According to ML-r²SCAN, a neutral Se vacancy in CaSeO4 in P21/c (Se-rich) has a ΔM_net of 0.01 μB.